| compound | space group | system | method | remark | result |
|---|---|---|---|---|---|
| amorphous P7S58Se35 | - | - | ML-r2SCAN | a learned potential made the glass | static relative permittivity 5.93 |
| Ag4Ga3Sb(SO4)8 | C2/m | - | ML-HSE06 | - | estimated bandgap 4.49 eV |
| B–Si–P–O glass (29.4 at.% B, 4.9 at.% Si, 3.4 at.% P and 62.3 at.% O) | - | - | ML-r²SCAN+rVV10 | a learned potential made the glass | E_form -2.57 eV/atom |
| monoclinic Ba₂NpO₂(PO₄)₂ | C2/m, no. 12 | V_O (q = 0), O-rich | ML-r2SCAN | - | formation energy 3.15 eV |